Estimated by a model fitted to DFT

At the surrogate r²SCAN+rVV10 level, tetragonal Ti₃Ge(110) covered by cubic TiIr₃(100) shows an interface separation energy of 5 J/m².
According to surrogate r²SCAN+rVV10, half-Heusler LiAlSi(110) covered by fcc copper(111) (remark: this method failed a lab check: work of separation) has an interface separation energy of 2.3 J/m².
According to surrogate r²SCAN+rVV10, rhombohedral boron(011̄2) covered by hexagonal zirconium(101̄0) (remark: this method failed a lab check: work of separation) has an interface separation energy of 5.3 J/m².
According to surrogate r²SCAN+rVV10, tetragonal PrSF(001) covered by rock-salt nickel oxide (100) has an interface separation energy of 0.8 J/m².
According to surrogate r²SCAN+rVV10, cubic strontium chloride (111) covered by fluorite-type nickel disilicide (111) (remark: this method failed a lab check: work of separation) has an interface separation energy of 0.3 J/m².
At the surrogate r²SCAN+rVV10 level, monoclinic Pt₃Si(111̄) covered by cubic ZrRu(100) shows an interface separation energy of 4.6 J/m².
According to surrogate r²SCAN+rVV10, cubic strontium sulfide (100) covered by tetragonal iron palladium (101) (remark: this method failed a lab check: work of separation) has an interface separation energy of 1 J/m².
According to surrogate r²SCAN+rVV10, cubic Laves phase ScNi₂(100) covered by η′-Cu₆Sn₅(100) has an interface separation energy of 2.9 J/m².